Ni$_{9}$Ge in Pmmm, #47 by ML-r²SCAN+D4 => enthalpy of formation 0.0 eV/atom
Mg$_{6}$In$_{3}$Ga$_{6}$Cu$_{2}$Ir$_{4}$ in Imm2, #44 by ML-r2SCAN => bulk modulus B$_{0}$ 101 GPa